crystal, space group, system, theory, remark, result
CaI2·6H2O, P321, "(01-11) surface, from the bulk band edges", ML-r²SCAN, -, ionization energy 6.06 eV
zirconium silicon sulfide contact to 1L-MoS2, -, -, ML-r2SCAN+rVV10, -, unrelaxed work of separation 0.30 J/m²
NaMg4P3, P4/mmm, (001) slab, ML-r²SCAN, -, ionization energy 3.66 eV
KSr3Ti2Eu2O12, P4/mmm, (201) slab, ML-r²SCAN, -, surface energy 0.85 J/m2
Na2RhF6, P-31m, -, ML-r²SCAN, -, predicted band gap 0.44 eV
NaCl(H2O)2 bilayer, -, -, ML-r2SCAN+rVV10, this method failed a lab check, work of separation 0.443 J/m²
C3H5Ta5O3Zn, Cc, -, ML-r2SCAN+rVV10, -, shear modulus 75 GPa
aluminum arsenide/Si0.1875Ge0.6875Sn0.125 heterostructure grown on GaAs(001), -, -, ML-HSE06 + SOC, this method failed a lab check, electron barrier from the first layer into the second 0.01 eV